Surrogate-model predictions (not simulated directly)

| formula | space group | method | refractive index at 589 nm for light polarized along c |
|---|---|---|---|
| triclinic La2ZnNiS6 | P-1, triclinic | ML-r²SCAN+rVV10 shifted to the HSE06 gap | 3.29 |
| CuZn2GaSe4 | I-42m | ML-r²SCAN shifted to the HSE06 gap | 2.92 |
| Fe2SnF6H2 | P-3 | ML-r²SCAN+U+rVV10 shifted to the HSE06 gap | 1.68 |
| trigonal AcGaMoO6 | P312, trigonal | ML-r²SCAN shifted to the HSE06 gap | 2.21 |
| monoclinic K3Mg2US6 | Cm, monoclinic | ML-r²SCAN shifted to the HSE06 gap | 2.17 |
| rhombohedral YSbSe3 | R-3, rhombohedral | ML-r²SCAN+rVV10 shifted to the HSE06 gap | 3.86 |
| orthorhombic Sr4GaTaO8 | Cmmm, orthorhombic | ML-r²SCAN shifted to the HSE06 gap | 1.94 |
| rhombohedral Y5H8F7 | R32, rhombohedral | ML-r²SCAN shifted to the HSE06 gap | 1.92 |